Within ML-r2SCAN+rVV10, the VTe2/single-layer PbI2 contact is found to have an unrelaxed interfacial cleavage energy of 0.20 J/m2.
the ZrSiTe/single-layer ZrS2 contact was studied in ML-r2SCAN+rVV10, where its unrelaxed interfacial cleavage energy equals 0.26 J/m2.
Within ML-r2SCAN+rVV10, the TiSe2/single-layer phosphorene contact is found to have an unrelaxed interfacial cleavage energy of 0.29 J/m2.
Within ML-r2SCAN+rVV10, the CoSi2 (111)/single-layer BiOCl contact is found to have an unrelaxed interfacial cleavage energy of 0.26 J/m2.
the NiTe2/single-layer PtTe2 contact was studied in ML-r2SCAN+rVV10, where its unrelaxed interfacial cleavage energy equals 0.40 J/m2.
Within ML-r2SCAN+rVV10, monolayer GaTe on Os(10-10) is found to have an unrelaxed interfacial cleavage energy of 1.57 J/m2.
the graphite/single-layer GeSe contact was studied in ML-r2SCAN+rVV10, where its unrelaxed interfacial cleavage energy equals 0.37 J/m2.
the PtTe/single-layer arsenene contact was studied in ML-r2SCAN+rVV10, where its unrelaxed interfacial cleavage energy equals 0.32 J/m2.